Estimates for ideal, clean interfaces

ML-r²SCAN+rVV10 gives a Pnma IrGe(001)/Fm-3m Li2Se(111) stack (remark: this method failed a lab check: work of separation) a work of separation of 0.83 J m⁻².

ML-r²SCAN+rVV10 predicts that a P4/mmm FePd(001)/Cmc21 Sr2Nb2O7(010) stack (remark: this method failed a lab check: work of separation) has a work of separation of 1.43 J m⁻².

ML-r²SCAN+rVV10 predicts that a P-6m2 MoP(10-11)/Fm-3m Al(111) stack has a work of separation of 3.07 J m⁻².

ML-r²SCAN+rVV10 gives Pnnm Pd2B(101) on Pm-3m ThRh3(111) a work of separation of 4.12 J m⁻².

ML-r²SCAN+rVV10 predicts that a P-62m TaN(11-20)/I41/amd Sn(110) stack has a work of separation of 1.18 J m⁻².

ML-r²SCAN+rVV10 gives an I4/mmm In(110)/I-4 InPS4(100) stack (remark: this method failed a lab check: work of separation) a work of separation of 0.57 J m⁻².

ML-r²SCAN+rVV10 gives the TaN(001) (rock salt structure)–Ca(001) interface (remark: this method has passed no lab check, and failed one on pairs that react) a work of separation of 1.46 J m⁻².

ML-r²SCAN+rVV10 predicts that a Fd-3m YPt2(111)/Pnma SrCaSn(100) stack (remark: this method failed a lab check: work of separation) has a work of separation of 1.85 J m⁻².

ML-r²SCAN+rVV10 predicts that a Fm-3m Rh(110)/P63/mmc NiSb(10-11) stack has a work of separation of 3.78 J m⁻².

ML-r²SCAN+rVV10 predicts that an Ibam Ti6Ge5(010)/Fm-3m Pt(100) stack has a work of separation of 4.91 J m⁻².

ML-r²SCAN+rVV10 predicts that the Y2SiO5(−111) (X2 oxyorthosilicate type)–Pt(001) interface (remark: this method failed a lab check: a work of adhesion's change between two substrates) has a work of separation of 1.56 J m⁻².

ML-r²SCAN+rVV10 predicts that P6422 TaSi2(10-10) on Pm-3n Nb3Te(110) has a work of separation of 4.8 J m⁻².

ML-r²SCAN+rVV10 gives a P63/mmc CuScO2(11-20)/Fm-3m MgSe(100) stack a work of separation of 0.97 J m⁻².

ML-r²SCAN+rVV10 gives a Pm-3m ZrIr3(111)/Pnna BiTaO4(010) stack (remark: this method failed a lab check: work of separation) a work of separation of 1.59 J m⁻².

ML-r²SCAN+rVV10 gives a Pm-3m ScPt3(100)/I4/mmm WSi2(001) stack a work of separation of 4.56 J m⁻².

ML-r²SCAN+rVV10 predicts that an I4/mmm WSi2(110)/I4/mcm AgAuF4(112) stack (remark: this method failed a lab check: work of separation) has a work of separation of 2.67 J m⁻².

ML-r²SCAN+rVV10 gives a F-43m ScNiSb(110)/I-42d CuGaS2(110) stack a work of separation of 1.36 J m⁻².

ML-r²SCAN+rVV10 predicts that Pnma TiB(101) on Pmn21 Cu2MgSiS4(010) (remark: this method failed a lab check: work of separation) has a work of separation of 2.18 J m⁻².

ML-r²SCAN+rVV10 gives P6/mmm ScB2(11-20) on Fm-3m CaS(100) (remark: this method failed a lab check: work of separation) a work of separation of 0.97 J m⁻².

ML-r²SCAN+rVV10 gives the TiO2(101) (anatase structure)–Na(110) interface (remark: this method failed a lab check: a work of adhesion's change between two substrates) a work of separation of 1.13 J m⁻².

ML-r²SCAN+rVV10 predicts that a Fm-3m Ni(100)/Fdd2 PdF4(010) stack (remark: this method failed a lab check: work of separation) has a work of separation of 3.84 J m⁻².

ML-r²SCAN+rVV10 gives P213 RhSi(111) on P-6c2 BaTiSi3O9(0001) (remark: this method failed a lab check: work of separation) a work of separation of 1.68 J m⁻².

ML-r²SCAN+rVV10 gives a Fm-3m Au(110)/I41/a SrMoO4(112) stack (remark: this method failed a lab check: work of separation) a work of separation of 0.6 J m⁻².

ML-r²SCAN+rVV10 predicts that a Fm-3m Pd(111)/P6/mmm VB2(10-11) stack has a work of separation of 3.81 J m⁻².

ML-r²SCAN+rVV10 predicts that P4/nmm CaHI(001) on R-3m CuAlO2(01-12) has a work of separation of 0.31 J m⁻².

ML-r²SCAN+rVV10 gives a Fd-3m YNi2(110)/P63/mmc Zn(0001) stack a work of separation of 2.78 J m⁻².

ML-r²SCAN+rVV10 predicts that an Im-3m Nb(110)/Pm-3m YZn(110) stack has a work of separation of 2.93 J m⁻².

ML-r²SCAN+rVV10 predicts that a P-43m Cu3TaS4(110)/I-42d CuGaS2(110) stack has a work of separation of 0.78 J m⁻².

ML-r²SCAN+rVV10 predicts that Pm-3m MgAu(100) on Fm-3m TiC(100) has a work of separation of 1.88 J m⁻².

ML-r²SCAN+rVV10 gives a R-3c GaF3(0001)/P3121 Se(10-10) stack a work of separation of 0.37 J m⁻².

ML-r²SCAN+rVV10 gives a P4/nmm InBi(001)/R-3c Al2O3(11-23) stack (remark: this method failed a lab check: work of separation) a work of separation of 0.63 J m⁻².

ML-r²SCAN+rVV10 gives a Pm-3m LaMg(110)/P63/mmc WS2(0001) stack (remark: this method failed a lab check: work of separation) a work of separation of 1.08 J m⁻².